# ML estimates (not first-principles results)

[ML-r2SCAN+rVV10 with HSE06 band edges] PbO(100)/Bi₂Te₃(0001) heterojunction: valence band discontinuity ΔEv (positive if higher in the film) = -0.30 eV